# Neural-network predictions (not first-principles results)

When tin on the zirconium site (Sn(Zr)) in orthorhombic Sr₃ZrO₅ (space group Immm) is calculated with an ML model of the study of a defect (r²SCAN, against HSE06's band edges, with one trapped carrier's self-interaction removed) (remark: further charges may be stable), the defect's formation energy in mid-gap, under the growth that favours it is 0.02 eV.
When Sr on Ag's site in Ag2TiSe3 (space group C2/m) (in the growth that favours it most) is calculated with ML-r²SCAN with HSE06 band edges (remark: further charges may be stable), the formation energy with Fermi level in mid gap is 1.31 eV.
When gallium on the germanium site (Ga(Ge)) in triclinic Ge₅Si₁₁ (space group P1) (in the growth regime where the defect forms most readily) is calculated with ML-r²SCAN with HSE06 band edges (remark: further charges may be stable), the formation energy with Fermi level in mid gap is 0.21 eV.
We ran an ML model of the study of a defect (r²SCAN, against HSE06's band edges, with one trapped carrier's self-interaction removed) on an interstitial zinc atom (Znᵢ) in orthorhombic TiO₂ (space group Pbca) (remark: further charges may be stable) and found that its defect's formation energy in mid-gap, under the growth that favours it is -1.36 eV.
When yttrium on the barium site (Y(Ba)) in cubic BaO (space group Fm3̄m) is calculated with an ML model of the study of a defect (r²SCAN, against HSE06's band edges, with one trapped carrier's self-interaction removed) (remark: further charges may be stable), the defect's formation energy in mid-gap, under the growth that favours it is -1.48 eV.
When interstitial H in Sr3Ga2O6 (space group I4/mmm) is calculated with an ML model of the study of a defect (r²SCAN, against HSE06's band edges, with one trapped carrier's self-interaction removed) (remark: further charges may be stable), the defect's formation energy in mid-gap, under the growth that favours it is 0.47 eV.
When antisite calcium on the cadmium sublattice (Ca(Cd)) in tetragonal CaCd₃SiN₄ (space group I4₁/a) (in the growth regime where the defect forms most readily) is calculated with ML-r²SCAN with HSE06 band edges (remark: further charges may be stable), the formation energy with Fermi level in mid gap is 0.30 eV.
When an interstitial hydrogen atom (Hᵢ) in orthorhombic Ca₃B₂N₄ (space group Pnnm) (in the growth regime where the defect forms most readily) is calculated with ML-r²SCAN with HSE06 band edges (remark: further charges may be stable), the formation energy with Fermi level in mid gap is 0.93 eV.
We ran ML-r²SCAN with HSE06 band edges on arsenic on the phosphorus site (As(P)) in hexagonal SrAl₂P₂ (space group P6₃/mmc) (in the growth regime where the defect forms most readily) (remark: further charges may be stable) and found that its formation energy with Fermi level in mid gap is 0.03 eV.
We ran ML-r²SCAN+rVV10 with HSE06 band edges on an interstitial hydrogen atom (Hᵢ) in cubic Mg₃CdTe₄ (space group P4̄3m) (in the growth regime where the defect forms most readily) (remark: further charges may be stable) and found that its formation energy with Fermi level in mid gap is 2.01 eV.
When antisite zinc on the calcium sublattice (Zn(Ca)) in orthorhombic Ca₄ZnSi₂N₆ (space group Fddd) (in the growth regime where the defect forms most readily) is calculated with ML-r²SCAN with HSE06 band edges (remark: further charges may be stable), the formation energy with Fermi level in mid gap is 1.29 eV.
When antisite sulfur on the silver sublattice (S(Ag)) in gamma-Ag₃SI (in the growth regime where the defect forms most readily) is calculated with ML-r²SCAN with HSE06 band edges (remark: further charges may be stable), the formation energy with Fermi level in mid gap is 1.41 eV.
We ran an ML model of the study of a defect (r²SCAN+rVV10, against HSE06's band edges) on interstitial S in HoSeBr (space group Pmmn) (remark: further charges may be stable) and found that its defect's formation energy in mid-gap, under the growth that favours it is 1.61 eV.
When Sn on Bi's site in BiCuPtS3 (space group P212121) (in the growth that favours it most) is calculated with ML-r²SCAN with HSE06 band edges (remark: further charges may be stable), the formation energy with Fermi level in mid gap is 0.38 eV.
We ran ML-r²SCAN with HSE06 band edges on Pb on Bi's site in BiPO4 (space group P21/m) (in the growth that favours it most) (remark: further charges may be stable) and found that its formation energy with Fermi level in mid gap is -0.04 eV.
We ran ML-r²SCAN with HSE06 band edges on chlorine on the oxygen site (Cl(O)) in foordite (SnNb₂O₆) (in the growth regime where the defect forms most readily) (remark: further charges may be stable) and found that its formation energy with Fermi level in mid gap is 1.38 eV.
When an oxygen self-interstitial (Oᵢ) in monoclinic MnNb₂O₆ (space group P2₁/c) (in the growth regime where the defect forms most readily) is calculated with ML-r²SCAN with HSE06 band edges (remark: further charges may be stable), the formation energy with Fermi level in mid gap is 2.11 eV.
When tellurium on the phosphorus site (Te(P)) in orthorhombic RuAsP (space group Pmn2₁) (in the growth regime where the defect forms most readily) is calculated with ML-r²SCAN with HSE06 band edges (remark: further charges may be stable), the formation energy with Fermi level in mid gap is 0.59 eV.
We ran ML-r²SCAN with HSE06 band edges on Fe on Ba's site in Ba3Fe9Co2P9O38 (space group R3) (in the growth that favours it most) (remark: further charges may be stable) and found that its formation energy with Fermi level in mid gap is 1.95 eV.
When a vacant oxygen site (Va(O)) in rhombohedral LiTaO₃ (space group R3c) (in the growth regime where the defect forms most readily) is calculated with ML-r²SCAN with HSE06 band edges (remark: further charges may be stable), the formation energy with Fermi level in mid gap is -0.87 eV.
When phosphorus on the selenium site (P(Se)) in triclinic Nb₂Se₉ (space group P1̄) (in the growth regime where the defect forms most readily) is calculated with ML-r²SCAN+rVV10 with HSE06 band edges (remark: further charges may be stable), the formation energy with Fermi level in mid gap is 0.99 eV.
When nickel on the copper site (Ni(Cu)) in tetragonal CuBe₂GaSe₄ (space group I4̄2m) (in the growth regime where the defect forms most readily) is calculated with ML-r²SCAN+rVV10 with HSE06 band edges (remark: further charges may be stable), the formation energy with Fermi level in mid gap is 0.58 eV.
We ran ML-r²SCAN+rVV10 with HSE06 band edges on a vacant bismuth site (Va(Bi)) in trigonal Sr₂CaMg₆Bi₂Sb₄ (space group P3̄m1) (in the growth regime where the defect forms most readily) (remark: further charges may be stable) and found that its formation energy with Fermi level in mid gap is 1.48 eV.
We ran ML-r²SCAN with HSE06 band edges on an interstitial fluorine atom (Fᵢ) in monoclinic Al₆C₅ (space group C2/m) (in the growth regime where the defect forms most readily) (remark: further charges may be stable) and found that its formation energy with Fermi level in mid gap is 2.60 eV.
When a sulfur self-interstitial (Sᵢ) in cubic SnS₂ (space group Fm3̄m) (in the growth regime where the defect forms most readily) is calculated with ML-r²SCAN with HSE06 band edges (remark: further charges may be stable), the formation energy with Fermi level in mid gap is 1.09 eV.
When interstitial H in Na2SiO3 (space group Cmc21) is calculated with an ML model of the study of a defect (r²SCAN, against HSE06's band edges) (remark: further charges may be stable), the defect's formation energy in mid-gap, under the growth that favours it is 1.33 eV.
We ran ML-r²SCAN with HSE06 band edges on antisite carbon on the sulfur sublattice (C(S)) in tetragonal Al₄C₂TeS (space group I4̄) (in the growth regime where the defect forms most readily) (remark: further charges may be stable) and found that its formation energy with Fermi level in mid gap is 3.11 eV.
We ran ML-r²SCAN with HSE06 band edges on erbium at the germanium position in Sr<sub>3</sub>Al<sub>3</sub>Ge<sub>2</sub>SbO<sub>14</sub> (space group P321, No. 150) (in the growth limit that most favours this defect) (remark: further charges may be stable) and found that its formation energy with Fermi level in mid gap is 2.07 eV.
We ran ML-r²SCAN with HSE06 band edges on arsenic on the phosphorus site (As(P)) in tetragonal ZnGeP₂ (space group I4̄2d) (in the growth regime where the defect forms most readily) (remark: further charges may be stable) and found that its formation energy with Fermi level in mid gap is 0.10 eV.
When fluorine on the oxygen site (F(O)) in monoclinic BiSbO₄ (space group C2/c) (in the growth regime where the defect forms most readily) is calculated with ML-r²SCAN with HSE06 band edges (remark: further charges may be stable), the formation energy with Fermi level in mid gap is -0.20 eV.
When an interstitial hydrogen atom (Hᵢ) in tetragonal FeBeSi (space group I4mm) is calculated with an ML model of the study of a defect (r²SCAN, against HSE06's band edges, with one trapped carrier's self-interaction removed) (remark: further charges may be stable), the defect's formation energy in mid-gap, under the growth that favours it is 2.12 eV.
When europium on the lanthanum site (Eu(La)) in monoclinic La₂Si₂O₇ (space group C2/m) (in the growth regime where the defect forms most readily) is calculated with ML-r²SCAN with HSE06 band edges (remark: further charges may be stable), the formation energy with Fermi level in mid gap is 0.35 eV.